Surrogate-model predictions

Task: estimate the estimated HSE06 result for a complex of a P substitutional and a Pd substitutional (P_Si–Pd_Si) in c-Si (remark: shallow levels aren't counted).
Answer: (-/0) acceptor level above the valence band 1.01 eV

Q: What does ML-estimated r2SCAN give for migration of the N_O–V_O pair in polar orthorhombic HfO₂ (charge state -1)?
A: The migration barrier is 2.77 eV.

Task: estimate the ML-HSE06 result for a complex of a substitutional Sn impurity at the Al site and Li at an interstitial site (Sn_Al–Liᵢ) in wurtzite AlN [P6₃mc].
Answer: E_bind (Sn_Al′ + Liᵢ• + e⁻ -> (Sn_Al–Liᵢ)′, positive means attraction) 1.3 eV

Task: estimate the estimated HSE06 result for a complex of a substitutional Fe impurity at the In site and a substitutional Ge impurity at the In site (Fe_In–Ge_In) in bixbyite In₂O₃ [Ia3̄].
Answer: E_bind (Fe_In′ + Ge_In• -> (Fe_In–Ge_In)×, positive means attraction) 0.37 eV

Q: What does ML-predicted HSE06 give for interstitial Fe next to interstitial K in C [Fd-3m]?
A: The E_bind (neutral pair from neutral constituents, positive means attraction) is 2.5 eV.

Task: estimate the surrogate r2SCAN result for migration of the Mo_Ge–V_Ge pair in rutile GeO₂ (charge state -2).
Answer: migration barrier 3.15 eV

Task: estimate the estimated HSE06 result for Au migration by the interstitial mechanism in Ga2O3 [C2/m] (β-phase, charge -1).
Answer: migration barrier 0.84 eV

Task: estimate the estimated HSE06 result for a complex of a substitutional Ga impurity at the Y site and a substitutional Si impurity at the O site (Ga_Y–Si_O) in C-type Y₂O₃.
Answer: E_bind (Ga_Y× + Si_O× -> (Ga_Y–Si_O)×, positive means attraction) 1.98 eV

Q: What does ML-predicted HSE06 give for a complex of a substitutional Sn impurity at the Al site and vanadium at an interstitial site in alpha-Al₂O₃ [R3̄c]?
A: The E_bind (neutral pair from neutral constituents, positive means attraction) is 2.24 eV.

Q: What does surrogate HSE06 give for a complex of a substitutional Ga impurity at the Si site and Mn at an interstitial site (Ga_Si–Mnᵢ) in 4H-SiC (remark: shallow levels aren't counted)?
A: The (+/2+) double donor level above the valence band is 0.47 eV.

Task: estimate the surrogate HSE06 result for a complex of a substitutional Re impurity at the W site and a substitutional Ti impurity at the W site (Re_W–Ti_W) in 2H-WSe₂ [P6₃/mmc].
Answer: E_bind (Re_W• + Ti_W′′ -> (Re_W–Ti_W)′, positive means attraction) 0.81 eV

Task: estimate the ML-HSE06 result for a complex of a substitutional Al impurity at the Zn site and Ni at an interstitial site (Al_Zn–Niᵢ) in sphalerite (ZnS) (remark: shallow levels aren't counted).
Answer: (2+/3+) triple donor level above the valence band 0.16 eV

Task: estimate the ML-predicted HSE06 result for C on La's site next to Hf on Al's site in rhombohedral LaAlO3 [R-3c].
Answer: E_bind (neutral pair from neutral constituents, positive means attraction) 3.06 eV

Task: estimate the estimated HSE06 result for Na on Ga's site next to Y on Ga's site in wurtzite GaN [P63mc].
Answer: E_bind (Na_Ga′ + Y_Ga× -> (Na_Ga–Y_Ga)′, positive means attraction) 0.07 eV

Q: What does ML-predicted r2SCAN give for interstitial He diffusion in fcc Ir?
A: The migration barrier is 0.42 eV.

Task: estimate the ML-estimated HSE06 result for Li on Zn's site next to Li on Zn's site in zinc-blende ZnSe [F-43m].
Answer: E_bind (neutral pair from neutral constituents, positive means attraction) -0.1 eV

Q: What does ML-r2SCAN give for interstitial Co diffusion in zircon-type HfSiO₄ (charge state +2)?
A: The migration barrier is 0.58 eV.

Task: estimate the ML-estimated HSE06 result for a complex of a substitutional O impurity at the As site and Cu at an interstitial site (O_As–Cuᵢ) in zinc blende GaAs.
Answer: E_bind (neutral pair from neutral constituents, positive means attraction) 1.51 eV

Q: What does surrogate HSE06 give for a complex of a substitutional Br impurity at the O site and a substitutional Mg impurity at the Si site (Br_O–Mg_Si) in alpha-quartz SiO₂ [P3₂21]?
A: The E_bind (Br_O• + Mg_Si× -> (Br_O–Mg_Si)•, positive means attraction) is 3.24 eV.

Task: estimate the ML-estimated HSE06 result for Ga on P's site next to Mg on In's site in zinc-blende InP [F-43m].
Answer: E_bind (Ga_P× + Mg_In′ -> (Ga_P–Mg_In)′, positive means attraction) 0.24 eV

Task: estimate the surrogate HSE06 result for a complex of a substitutional Ga impurity at the La site and a substitutional Sn impurity at the La site (Ga_La–Sn_La) in hexagonal La₂O₃ [P3̄m1].
Answer: E_bind (Ga_La′′ + Sn_La′ -> (Ga_La–Sn_La)′′′, positive means attraction) 0.18 eV

Q: What does estimated HSE06 give for interstitial Fe diffusion in rock salt MgO (charge state +3)?
A: The migration barrier is 0.94 eV.

Task: estimate the surrogate HSE06 result for Ge on Si's site next to Zr on Si's site in beta-Si3N4 [P63/m].
Answer: E_bind (Fermi energy at mid-gap, positive means attraction) -0.05 eV

Q: What does ML-estimated r2SCAN give for interstitial Br diffusion in cuprite Cu₂O (charge state +1)?
A: The migration barrier is 0.45 eV.